These calculated values have been blurred a little, so none is exact.

For diffusion of interstitial Sb in zinc-blende ZnS (-1 charge state) (remark: In r2SCAN a form with the displaced host atom further from the guest, or the host further rearranged, lies up to 0.2 eV below the lowest compact form), the approximate hybrid DFT (HSE06) ΔE$_m$ for 3D migration is 0.5 eV.
The barrier to migration in the [0 1 0] direction that approximate hybrid DFT (HSE06) assigns to Ga-vacancy-assisted migration of Ga-site Ca in β-Ga$_2$O$_3$ (-4 charge state) (remark: The guest and the vacancy have formal charges of one sign, so they may repel, and be kept together only by the definition; In r2SCAN a form with the empty site further from the guest, or the host further rearranged, lies up to 0.5 eV below the lowest compact form; The r2SCAN search in 90 sites also met a path whose top is at only about 1.8 eV) is about 2.46 eV.
Checked the approximate hybrid DFT (HSE06) barrier to migration in the [0 0 1] direction for Zr-vacancy-assisted migration of Zr-site Y in monoclinic ZrO$_2$ (-5 charge state) (remark: The guest and the vacancy have formal charges of one sign, so they may repel, and be kept together only by the definition) and got 2.3 eV.
If you need the barrier to migration in the [0 0 1] direction for diffusion of interstitial Ar in β-Si$_3$N$_4$ (neutral), approximate DFT (r2SCAN) gives 0.05 eV.
If you need the ΔE$_m$ for 3D migration for Te-vacancy-assisted migration of Te-site P in zinc-blende CdTe (+1 charge state), approximate DFT (r2SCAN) gives about 1.77 eV.
The approximate hybrid DFT (HSE06) value of the ΔE$_m$ for 3D migration for In-vacancy-assisted migration of In-site La in zinc-blende InP (-3 charge state) (remark: The r2SCAN search in 216 sites also met a path whose top is at only about 1.9 eV) is 1.91 eV.
Approximate hybrid DFT (HSE06) | diffusion of interstitial Zn in bixbyite Y$_2$O$_3$ (neutral) (remark: In r2SCAN a form with the displaced host atom further from the guest, or the host further rearranged, lies up to 0.4 eV below the lowest compact form) | ΔE$_m$ for 3D migration | 0.52 eV
Next is diffusion of interstitial Be in β-Si$_3$N$_4$ (+2 charge state), where approximate hybrid DFT (HSE06) puts the barrier to migration in the [0 0 1] direction at about 0.44 eV.
Method: approximate DFT (r2SCAN); property: ΔE$_m$ for 3D migration; structure: H migration by the interstitial mechanism in Al (Fm-3m, fcc); value: 0.2 eV.
Within the approximate hybrid DFT (HSE06) approximation, the barrier to migration in the [0 0 1] direction for diffusion of interstitial Cr in polar orthorhombic HfO$_2$ (neutral, unpaired electrons: 2) (remark: If the spin changes on the way, to 4 unpaired electrons, the barrier in r2SCAN could be as low as 1.75 eV; If the spin changes on the way, to 4 unpaired electrons, the barrier in HSE06 could be as low as 1.60 eV) takes the value about 2.4 eV.
Density functional theory with approximate DFT (r2SCAN) puts the energy barrier for migration within the (0 0 1) plane for diffusion of interstitial Br in ordered zinc-blende InGaAs$_2$ (+1 charge state) at 0.91 eV.
